1. Rh3In2Al in Cmmm, orthorhombic: ML-r²SCAN B0 183 GPa
2. Y4Cu3Ga in Pmm2, orthorhombic: ML-r²SCAN B0 69 GPa